ML estimates for real and hypothetical materials (not first-principles results)

ML-r2SCAN run on Y2Ni5Zn5 [No. 47] finished: formation energy = -0.37 eV per atom
ML-r2SCAN run on K2BaAu4 [No. 166] finished: formation energy = -0.44 eV per atom
ML-r2SCAN run on Hf3Ni7As4 [No. 12] finished: formation energy = -0.68 eV per atom
ML-r2SCAN run on Li16BiTi5Sb2Si8O39(O2) [No. 1] finished: formation energy = -2.67 eV per atom